Sc2Ge5 in Cmmm by ML-DFT (r2SCAN) → total solar absorptance of an opaque surface 33.2 %
Zn3CdCu24O4 in P-6m2 by ML-DFT (r2SCAN) → total solar absorptance of an opaque surface 31.8 %
Y2OPtIn4 in Amm2, no. 38 by ML-DFT (r2SCAN) → total solar absorptance of an opaque surface 45.0 %
MgPtZnGa2 in Imm2, no. 44 by ML-DFT (r2SCAN) → total solar absorptance of an opaque surface 30.2 %
Mo2Te3 in Cmcm, no. 63 by ML-r2SCAN+rVV10 → total solar absorptance of an opaque surface 56.6 %
Ru2HfGe in Fm-3m by ML-DFT (r2SCAN) → total solar absorptance of an opaque surface 51.2 %
Cu3PoS2 in C2/m, no. 12 by ML-DFT (r2SCAN) → total solar absorptance of an opaque surface 58.9 %
Sr3ZnAl4 in Pmmn, no. 59 by ML-DFT (r2SCAN) → total solar absorptance of an opaque surface 46.6 %
Nb2Zn23Cu4Rh6 in R3m by ML-DFT (r2SCAN) → total solar absorptance of an opaque surface 38.9 %
Th2Ge3P in Pmm2, no. 25 by ML-DFT (r2SCAN) → total solar absorptance of an opaque surface 41.0 %
BV3 in Cmce, no. 64 by ML-DFT (r2SCAN) → total solar absorptance of an opaque surface 39.4 %
Hf7As2Rh in Fmm2, no. 42 by ML-DFT (r2SCAN) → total solar absorptance of an opaque surface 43.2 %
Zr2C4SnAs3 in P-4m2 by ML-DFT (r2SCAN) → total solar absorptance of an opaque surface 50.0 %
Ba5Au4Sb in P4/mmm, no. 123 by ML-DFT (r2SCAN) → total solar absorptance of an opaque surface 50.5 %
SnRh2Mg in P4/mmm, no. 123 by ML-DFT (r2SCAN) → total solar absorptance of an opaque surface 45.7 %
Ca2YZnSe4 in P2/m, no. 10 by ML-DFT (r2SCAN) → total solar absorptance of an opaque surface 75.2 %